Surrogate-model predictions for materials that may not exist:

According to ML-r²SCAN+rVV10, F-43m VFeSb(110) on P63mc ZnO(11-20) (remark: this method failed a lab check) has a work of interfacial separation of 1.83 J m⁻².
According to ML-r²SCAN+rVV10, a hexagonal Na3Sb (0001)/orthorhombic AlGaN2 (010) [wurtzite (10-10)] stack, lattice match 3 (remark: this method failed a lab check) has a work of interfacial separation of 0.93 J m⁻².
At the ML-r²SCAN+rVV10 level, a cubic NiMnSb (110)/cubic BaSnO3 (110) stack, lattice match 2 (remark: this method failed a lab check) shows a work of interfacial separation of 1.69 J m⁻².
According to ML-r²SCAN+rVV10, a tetragonal PbClF (001)/tetragonal BaSrTi2O6 (100) [perovskite (110)] stack (remark: this method failed a lab check) has a work of interfacial separation of 0.83 J m⁻².
According to ML-r²SCAN+rVV10, a hexagonal Zr (0001)/orthorhombic Sr2Nb2O7 (010) stack (remark: this method failed a lab check) has a work of interfacial separation of 2.10 J m⁻².
At the ML-r²SCAN+rVV10 level, a tetragonal TiGa3 (101)/hexagonal GaN (11-20) stack (remark: this method failed a lab check) shows a work of interfacial separation of 2.29 J m⁻².
According to ML-r²SCAN+rVV10, a cubic AlP (100)/cubic BaSnO3 (110) stack (remark: this method failed a lab check) has a work of interfacial separation of 2.19 J m⁻².
According to ML-r²SCAN+rVV10, a hexagonal Tb (0001)/cubic PbS (100) stack (remark: this method failed a lab check) has a work of interfacial separation of 2.39 J m⁻².
At the ML-r²SCAN+rVV10 level, a hexagonal TaB2 (0001)/cubic Cs2GeF6 (111) stack, lattice match 3 (remark: this method failed a lab check) shows a work of interfacial separation of 0.28 J m⁻².
According to ML-r²SCAN+rVV10, Fd-3m LaNi2(111) on C2/c PbO2(100) (remark: this method failed a lab check) has a work of interfacial separation of 5.35 J m⁻².
At the ML-r²SCAN+rVV10 level, a C40 TaGe2 (10-10)/monoclinic LaVO4 (010) stack (remark: this method failed a lab check) shows a work of interfacial separation of 1.29 J m⁻².
According to ML-r²SCAN+rVV10, P42/mnm CoGa3(100) on Fd-3m C(100), fit 3 (remark: this method failed a lab check) has a work of interfacial separation of 3.58 J m⁻².
According to ML-r²SCAN+rVV10, a rhombohedral Ca2AsI (10-14)/orthorhombic antiperovskite Ba3GeO (010) stack (remark: this method failed a lab check) has a work of interfacial separation of 0.80 J m⁻².
At the ML-r²SCAN+rVV10 level, a hexagonal WC (10-10)/chalcopyrite MgGeAs2 (110) stack, lattice match 2 (remark: this method failed a lab check) shows a work of interfacial separation of 1.88 J m⁻².
At the ML-r²SCAN+rVV10 level, a rhombohedral NaHoS2 (10-14)/WC-type MoP (0001) stack (remark: this method failed a lab check) shows a work of interfacial separation of 1.92 J m⁻².
According to ML-r²SCAN+rVV10, a cubic GeTe (100)/cubic SrTe (100) stack (remark: this method failed a lab check) has a work of interfacial separation of 0.51 J m⁻².
According to ML-r²SCAN+rVV10, a hexagonal Sm (0001)/bcc Li (100) stack (remark: this method failed a lab check) has a work of interfacial separation of 1.35 J m⁻².
According to ML-r²SCAN+rVV10, a spinel ZnCr2O4 (100)/tetragonal SnO2 (100) stack (remark: this method failed a lab check) has a work of interfacial separation of 2.55 J m⁻².
At the ML-r²SCAN+rVV10 level, an orthorhombic Ta3N5 (001)/spinel ZnCr2O4 (100) stack (remark: this method failed a lab check) shows a work of interfacial separation of 2.32 J m⁻².
At the ML-r²SCAN+rVV10 level, a rhombohedral Sb (0001)/hexagonal Ru (10-10) stack (remark: this method failed a lab check) shows a work of interfacial separation of 2.77 J m⁻².
According to ML-r²SCAN+rVV10, I41md TaAs(001) on P4/mmm TiAlN2(001) [rock salt (100)] (remark: this method failed a lab check) has a work of interfacial separation of 3.33 J m⁻².
According to ML-r²SCAN+rVV10, a trigonal Sb2Te (0001)/B27-TiB (101) stack, lattice match 3 (remark: this method failed a lab check) has a work of interfacial separation of 2.52 J m⁻².
According to ML-r²SCAN+rVV10, a β-Mo2N (001)/cubic MgS (100) stack (remark: this method failed a lab check) has a work of interfacial separation of 1.28 J m⁻².
According to ML-r²SCAN+rVV10, a hexagonal V2AlC (0001)/tetragonal Ba2CaWO6 (112) stack (remark: this method failed a lab check) has a work of interfacial separation of 2.45 J m⁻².